Surrogate-model predictions

P63/mmc Be(0001) on P-3m1 Sb2Te(0001)
functional: ML-predicted r²SCAN+rVV10
W<sub>sep</sub>: 0.68 J/m^2

TiS<sub>3</sub>(001) [P2<sub>1</sub>/m] grown on NaTlO<sub>2</sub>(10-14) [R-3m]
functional: ML-predicted r²SCAN+rVV10
W<sub>sep</sub>: 0.32 J/m^2

AgMg(110)/MgO(001) stack
functional: ML-predicted r²SCAN+rVV10
remark: this method failed a lab check: a work of adhesion's change between two substrates
W<sub>sep</sub>: 0.55 J/m^2

Ni<sub>5</sub>Ge<sub>3</sub>(100) [C2] grown on Y<sub>2</sub>SiO<sub>5</sub>(10-1) [C2/c]
functional: ML-predicted r²SCAN+rVV10
remark: this method failed a lab check: work of separation
W<sub>sep</sub>: 1.37 J/m^2